formula, symmetry, functional, result
TiTaWSr, P4mm, ML-DFT-r2SCAN, elastic constant (C11) 182 GPa
Mn6Co2NiPd3, Cmmm, ML-DFT-r2SCAN, widest phonon gap 0 cm-1